Estimated by a model fitted to DFT

* monoclinic HfO2, complex of a beryllium atom occupying a hafnium site and yttrium in place of one hafnium atom: ML-predicted HSE06 charge-conserving binding energy for Be_Hf(0) + Y_Hf(-1) → Be_Hf–Y_Hf(-1) 0.97 eV